Estimated by a model fitted to DFT

[estimated r2SCAN+rVV10] Pm3̄m YPd₃ (100) on I4/m Ti₅Te₄ (110): work of separation = 1.97 J m-2
[estimated r2SCAN+rVV10] P6/mmm La₁₀Si₈O₃ (101̄0) on Fm3̄m yttrium dodecaboride (111): work of separation = 3.1 J m-2
[estimated r2SCAN+rVV10] Fm3̄m diiridium phosphide (110) on P3̄m1 SrMg₂As₂ (0001) (remark: this method failed a lab check: work of separation): work of separation = 1.87 J m-2
[estimated r2SCAN+rVV10] Fm3̄m lanthanum monotelluride (100) on P6₃/mmc Nb₂AlC (101̄0): work of separation = 1.48 J m-2
[estimated r2SCAN+rVV10] I4/mmm Y₂BiO₂ (103) on P4/mmm TaRu (101): work of separation = 2.53 J m-2
[estimated r2SCAN+rVV10] P6/mmm FeSn(0001) on P6/mmm TaB2(0001): work of separation = 4.75 J m-2
[estimated r2SCAN+rVV10] Pnma Ru₂Si (001) on P6₃/mmc hafnium (0001): work of separation = 5.1 J m-2
[estimated r2SCAN+rVV10] Cmcm TiSi2(010) on Cmcm NaAlF4(010) (remark: this method failed a lab check: work of separation): work of separation = 0.66 J m-2
[estimated r2SCAN+rVV10] Mg(0001) on ZnO(11−20) (wurtzite structure) (remark: this method failed a lab check: a work of adhesion's change between two substrates): work of separation = 1.42 J m-2
[estimated r2SCAN+rVV10] In(101) on TaN-ended Ta2N(10−11) (ε-Fe2N structure) (remark: this method has passed no lab check, and failed one on pairs that react): work of separation = 1.86 J m-2
[estimated r2SCAN+rVV10] Pm3̄m YZn (110) on Cmcm titanium disilicide (021): work of separation = 2.96 J m-2
[estimated r2SCAN+rVV10] Pm3̄m YZn (100) on Pnma palladium monogermanide (101): work of separation = 3.13 J m-2